{"compound": "CoRhTeO6", "space_group": "P42nm", "method": "ML-HSE06", "estimated band-gap energy [eV]": 1.72}
{"compound": "Ba2SrW3O12", "space_group": "P3m1", "system": "(10-13) surface, from the bulk band edges", "method": "ML-HSE06", "ionization potential (IP) [eV]": 7.87}
{"compound": "CaMg4Ni23B7", "space_group": "P-3m1", "method": "ML-r2SCAN", "G-modulus [GPa]": 83}
{"compound": "ML BiOBr contacted by Zr(0001)", "method": "ML-r2SCAN+rVV10", "unrelaxed W_sep [J/m2]": 1.59}